Estimates for ideal, clean interfaces

NdGa₂(0001) on top of Cu₃Sn(021)
functional: ML-r2SCAN+rVV10
work of interfacial separation: 2.39 J/m^2

NdSe(100) on top of LaRh(010)
functional: ML-r2SCAN+rVV10
work of interfacial separation: 1.01 J/m^2

YbHg(111) on top of rhombohedral LaAlO₃(101̄1)
functional: ML-r2SCAN+rVV10
remark: this method failed a lab check: work of separation
work of interfacial separation: 1.44 J/m^2

bcc W(100) on top of BaGeO₃(001)
functional: ML-r2SCAN+rVV10
remark: this method failed a lab check: work of separation
work of interfacial separation: 1.24 J/m^2

HfRu(100) on top of YNi₂(100)
functional: ML-r2SCAN+rVV10
work of interfacial separation: 3.89 J/m^2

I4/mmm Sr3Ti2O7(001) on R-3c NdAlO3(01-12)
functional: ML-r2SCAN+rVV10
work of interfacial separation: 1.36 J/m^2

PrOCl(001) on top of PbTe(100)
functional: ML-r2SCAN+rVV10
work of interfacial separation: 0.23 J/m^2

Ta₂GaC(0001) on top of La₂O₂S(0001)
functional: ML-r2SCAN+rVV10
remark: this method failed a lab check: work of separation
work of interfacial separation: 1.69 J/m^2

Mo₃Ge(110) on top of Nb₅Ge₃(110)
functional: ML-r2SCAN+rVV10
work of interfacial separation: 4.86 J/m^2

MnPd(101) on top of PbI₂(0001) [4H polytype]
functional: ML-r2SCAN+rVV10
remark: this method failed a lab check: work of separation
work of interfacial separation: 0.66 J/m^2

P6/mmm FeSn(10-10) on R-3m Bi(0001)
functional: ML-r2SCAN+rVV10
work of interfacial separation: 0.92 J/m^2

P63/mmc WB2(0001) on I41/amd Sn(101)
functional: ML-r2SCAN+rVV10
work of interfacial separation: 3.16 J/m^2

Cu(111) on top of Yb(110)
functional: ML-r2SCAN+rVV10
work of interfacial separation: 2.34 J/m^2

Ta₂C(101̄0) on top of ZrSi(001)
functional: ML-r2SCAN+rVV10
work of interfacial separation: 4.29 J/m^2

Fm-3m Cu(111) on Fm-3m CdO(100)
functional: ML-r2SCAN+rVV10
remark: this method failed a lab check: work of separation
work of interfacial separation: 1.41 J/m^2

Cu(110) on top of SrSn(010)
functional: ML-r2SCAN+rVV10
work of interfacial separation: 1.55 J/m^2

NaH(100) on top of PbS(100)
functional: ML-r2SCAN+rVV10
work of interfacial separation: 0.33 J/m^2

P-3m1 ZrTe2(0001) on Fm-3m BaF2(111)
functional: ML-r2SCAN+rVV10
remark: this method failed a lab check: work of separation
work of interfacial separation: 0.24 J/m^2

Nb₂C(011) on top of FeNi(001)
functional: ML-r2SCAN+rVV10
work of interfacial separation: 3.74 J/m^2

Ba₂ZnBi₂(010) on top of CaWO₄(001)
functional: ML-r2SCAN+rVV10
work of interfacial separation: 0.67 J/m^2

Ta₂C(011̄1) on top of Ti₂AlN(0001)
functional: ML-r2SCAN+rVV10
work of interfacial separation: 4.48 J/m^2

Fm-3m SrS(100) on P-3m1 Hf2N2S(0001)
functional: ML-r2SCAN+rVV10
work of interfacial separation: 0.68 J/m^2

TiSb₂(101) on top of PtSi(011)
functional: ML-r2SCAN+rVV10
work of interfacial separation: 1.72 J/m^2

KTaO₃(110) on top of ScAlN₂(010) [wurtzite (10-10)]
functional: ML-r2SCAN+rVV10
work of interfacial separation: 1.52 J/m^2

R-3m Bi(0001) on I4/mmm Y2BiO2(101)
functional: ML-r2SCAN+rVV10
work of interfacial separation: 0.58 J/m^2

BiFeO₃(112̄0) on top of RuSb₂(110)
functional: ML-r2SCAN+rVV10
work of interfacial separation: 0.92 J/m^2

AgMg(110) in contact with LiNbO₃(112̄0) (lithium niobate structure)
functional: ML-r2SCAN+rVV10
remark: this method failed a lab check: a work of adhesion's change between two substrates
work of separation (WoS): 1.2 J/m^2

La₂Si₂O₇(001) on top of AlO₂H(100)
functional: ML-r2SCAN+rVV10
work of interfacial separation: 0.96 J/m^2

Ti₂AlN(101̄0) on top of ScPO₄(110)
functional: ML-r2SCAN+rVV10
remark: this method failed a lab check: work of separation
work of interfacial separation: 0.88 J/m^2

I41/amd TiO2(112) on Cmce Bi2TeO6(010)
functional: ML-r2SCAN+rVV10
work of interfacial separation: 1.39 J/m^2

Pm-3m Cu3Au(100) on P63/mmc Hf(0001)
functional: ML-r2SCAN+rVV10
work of interfacial separation: 4.24 J/m^2

Ni(001) in contact with In₂O₃(112̄0) (corundum structure)
functional: ML-r2SCAN+rVV10
remark: this method failed a lab check: a work of adhesion's change between two substrates
work of separation (WoS): 2.09 J/m^2